Estimated by a model fitted to DFT

At the ML-predicted HSE06 level, a nearest-neighbor pair of substitutional Na on the Zn sublattice and Ge replacing a Zn atom in wurtzite ZnO shows an energy released by the reaction Ge_Zn(+2) + Na_Zn(-1) → Ge_Zn–Na_Zn(+1) of 1.11 eV.

According to ML-HSE06, a single Ga interstitial paired with P occupying one Ga site at nearest-neighbour distance in wurtzite GaN (P63mc) has a neutral binding energy of 2.38 eV.

At the ML-HSE06 level, P on La's site next to Ti on La's site in hexagonal La2O3 shows a complex binding energy with E_F at mid-gap of 0.46 eV.

At the estimated HSE06 level, a complex of the Sc-on-Si substitution and the As-on-O substitution at nearest-neighbour separation in hafnon, HfSiO4 shows a pair binding energy (As_O(-1) + Sc_Si(-1) → As_O–Sc_Si(-2)) of -0.46 eV.